Surrogate-model predictions

Within estimated HSE06, the Zr-Ag pair (Zr_{Hf}–Ag_{Hf}) in o-HfO2 in #29 is found to have a pairing energy for Ag_{Hf}^-1 + Zr_{Hf}^0 ⇌ (Ag_{Hf}–Zr_{Hf})^-1 (positive = bound) of 0.09 eV.